According to ML-r2SCAN+rVV10, ZrW2O8 (C2/m, No. 12) (remark: without LO-TO splitting) has a highest zone-center phonon of 1016 cm-1.
At the ML-r2SCAN meta-GGA level, the crystalline TaTi–amorphous SiO2 interface (remark: a learned potential made the glass; this method failed a lab check) shows an effective work function of 3.9 eV.
At the ML-r2SCAN+rVV10 level, FrLiH2 (P4/mmm) shows a formation energy of -0.3 eV/atom.
According to ML-r2SCAN meta-GGA, Ca3Ta2InBiO12 (R-3, No. 148) has an electron effective mass of 0.9 m_e.
According to ML-r2SCAN with HSE06 band edges, the AuGa/diamond(111) metal-semiconductor junction (remark: this method failed a lab check) has an electron barrier of 4.3 eV.
According to ML-r2SCAN+rVV10 with HSE06 band edges, I4/mmm NbPd3(001) on Fm-3m Cs2GeF6(111), fit 4 (remark: this method failed a lab check) has an electron barrier of 1.3 eV.
According to ML-r2SCAN meta-GGA, Y3Al9V12Si7N11 (I4mm, No. 107) has a bulk modulus of 184 GPa.
According to an ML model of a dielectric-dependent hybrid + SOC, PbSnO3/KTaO3 on a (001) LaScO3 substrate (remark: this method failed a lab check) has an electron barrier from the first layer into the second of 0.1 eV.
At the ML-r2SCAN meta-GGA level, a Sr3Pd11(123) slab (Immm, No. 71) shows a work function of 3.8 eV.
According to ML-r2SCAN with HSE06's shift, a-Ga13Ge18S25Sb44 (remark: a learned potential made the glass; this method failed a lab check) has an estimated Tauc gap of 0.3 eV.
At the ML-r2SCAN+rVV10 level, a-Al32C40N21O7 (ρ = 2.592 g/cm³) (remark: a learned potential made the glass) shows a formation energy of -0.7 eV/atom.
According to ML-r2SCAN+rVV10, amorphous Ge62Ga30Y8 oxide (remark: a learned potential made the glass) has a density of 4.5 g/cm³.